Estimated by a model fitted to DFT

[ML-hybrid DFT (HSE06)] B1 MgO, indium-titanium pair (InMg–TiMg) (remark: shallow levels aren't counted): (0/-) defect level above the top of the valence band = 6.46 eV
[ML-predicted hybrid DFT (HSE06)] bixbyite In2O3 [#206], hafnium-sodium pair (HfIn–NaIn) (remark: shallow levels aren't counted): (+/0) defect level above the top of the valence band = 0.42 eV
[ML-hybrid DFT (HSE06)] h-BN [P63/mmc], Ca on B's site next to Y on B's site (remark: shallow levels aren't counted): (+/0) defect level above the top of the valence band = 1.72 eV
[estimated hybrid DFT (HSE06)] low quartz (SiO2), carbon-lithium pair (C_Si–Li_i) (remark: shallow levels aren't counted): (-/2-) defect level above the top of the valence band = 7.55 eV
[ML-predicted hybrid DFT (HSE06)] wurtzite AlN [P63mc], Ta on Al's site next to Y on Al's site (remark: shallow levels aren't counted): (+/0) defect level above the top of the valence band = 4.25 eV
[ML-hybrid DFT (HSE06)] Si2N2O [Cmc21], Cu on Si's site next to interstitial C (remark: shallow levels aren't counted): (0/-) defect level above the top of the valence band = 2.13 eV
[estimated hybrid DFT (HSE06)] bromellite (BeO), arsenic-calcium pair (AsO–CaBe) (remark: shallow levels aren't counted): (3+/2+) defect level above the top of the valence band = 1.16 eV
[ML-predicted hybrid DFT (HSE06)] HfSiO4 [I41/amd], Ga on Hf's site next to Y on Si's site (remark: shallow levels aren't counted): (+/0) defect level above the top of the valence band = 0.62 eV
[ML-predicted hybrid DFT (HSE06)] zinc-blende InP [#216], vacancy-carbon pair (Va_In–C_i) (remark: shallow levels aren't counted): (0/-) defect level above the top of the valence band = 0.64 eV
[ML-estimated hybrid DFT (HSE06)] monoclinic ZrO2 [#14], chlorine-fluorine pair (Cl_i–F_i) (remark: shallow levels aren't counted): (+/0) defect level above the top of the valence band = 1.54 eV
[ML-hybrid DFT (HSE06)] diamond cubic Si [#227], hydrogen–vacancy pair (HSi–VSi) (remark: shallow levels aren't counted): (-/2-) defect level above the top of the valence band = 1.03 eV
[ML-estimated hybrid DFT (HSE06)] HfZrO4 [Pc], Ge on Zr's site next to Sr on Hf's site, an ordered alloy (remark: shallow levels aren't counted): (2-/4-) defect level above the top of the valence band = 4.56 eV